Approximate values: calculated results with some random noise added.

For the (+/-) charge transition level below the CBM of a H interstitial in zinc blende cadmium telluride, approximate hybrid DFT (HSE06) yields 0.1 eV.
For a system consisting of a P-on-Te substitution next to a Cl-on-Te substitution in zinc blende cadmium telluride (F4̄3m), the approximate hybrid DFT (HSE06) E_bind (neutral pair from neutral constituents, > 0 is attractive) is about 1.72 eV.
System: the interface of Si₀.₅Ge₀.₅ grown on (111) silicon (remark: the alloy is an ordered stand-in); functional: approximate hybrid DFT (HSE06); CBM of Si₀.₅Ge₀.₅ relative to Si: -0.12 eV.
System: C on N's site next to C on N's site in wurtzite GaN (P63mc) (remark: C_N–C_N(+4) may not be converged; the host may rearrange around C_N–C_N(+4)); functional: approximate hybrid DFT (HSE06); (4+/2+) charge transition level above the VBM: -0.04 eV.
Approximate hybrid DFT (HSE06) | a N-on-O substitution next to a Li-on-Zn substitution in IGZO (P2/m, an ordered alloy) | metastable (+/0) charge transition level below the CBM | about 1.85 eV
Note on a Sn-on-Al substitution in corundum (aluminum oxide): metastable (0/-) charge transition level below the CBM with approximate hybrid DFT (HSE06) is about 2.27 eV.
The energy on the As site in the fourth atomic layer of GaAs relative to the main interface site for the Al₀.₂₅Ga₀.₇₅As/GaAs(001) heterojunction with an interfacial C_As defect (1.56×10¹⁴ per cm²), according to approximate DFT (r2SCAN), is 0.14 eV.
Here the VBM of the film relative to the substrate for RuAl₂ (001) with a Nb₂O₅ (100) overlayer is given by approximate r²SCAN+rVV10 with HSE06 band edges as -3.87 eV.
Method: approximate DFT (r2SCAN); property: migration energy for two-dimensional diffusion in the (0 0 1) plane; structure: interstitial Mg (Mgᵢ) diffusion in hexagonal boron nitride (q = +2); value: about 1.1 eV.
Here the VBM of the first layer relative to the second layer for the interface of ZnTe₀.₁₂₅S₀.₈₇₅ with Ga₀.₈₁₂₅Al₀.₁₈₇₅P (substrate: ZnS₀.₈₇₅Te₀.₁₂₅(110)) is given by approximate HSE06 + spin-orbit coupling as about -0.5 eV.
Approximate DFT (r2SCAN) puts the E_rel (lowest found at r = 4.28 Å, q = -1, zero at the nearest pair) for F on O's site next to Mg on Hf's site in monoclinic HfO2 (P21/c) at about 0.57 eV.
If you need the (0/-) charge transition level above the VBM for a N interstitial next to S on a lattice site in diamond cubic silicon (remark: at or just beyond a band edge in HSE06), approximate hybrid DFT (HSE06) gives 1.4 eV.
When a Zn-on-Ga substitution next to a F-on-O substitution in beta-gallium(III) oxide (C2/m) is treated with approximate hybrid DFT (HSE06), the (+/0) charge transition level above the VBM is about 0.5 eV.
Approximate hybrid DFT (HSE06) puts the metastable (-/2-) charge transition level below the CBM for a Zr-on-La substitution next to a N-on-O substitution in A-lanthana at about 0.4 eV.
